Formula	Space group	Functional	Static permittivity
Ta3SI7	Cm	ML-r²SCAN and r²SCAN+rVV10	9.1
trigonal ScAl4BiN6	P-3m1, No. 164	ML-r²SCAN	16.4
LiAlSeO	P-1	ML-r²SCAN and r²SCAN+rVV10	6.55
monoclinic Cs2BeGeTe4	C2/c, No. 15	ML-r²SCAN and r²SCAN+rVV10	9.2
monoclinic K2CeAg2S4	C2/m, No. 12	ML-r²SCAN and r²SCAN+rVV10	13.2
orthorhombic Sr3Mg2O5	Immm, No. 71	ML-r²SCAN, with HSE06's ε∞	14.3
monoclinic AlIn2Ag3Hg6S12	C2, No. 5	ML-r²SCAN and r²SCAN+rVV10	15.1
K3Pt2O4	Cmcm	ML-r²SCAN0	10.0